* orthorhombic CoTiSi(102) surface (Pnma, No. 62): ML-DFT (PBEsol) workfunction 4.10 eV
* CdGaAsS (R3m): ML-hybrid DFT (HSE06) estimated energy band gap 1.45 eV
* cubic InRhLi₂(331) surface (F4̄3m, No. 216): ML-DFT (r2SCAN) surface energy σ 1.01 J/m²
* SiO(SO3) (Pna21): ML-hybrid DFT (HSE06) estimated energy band gap 6.53 eV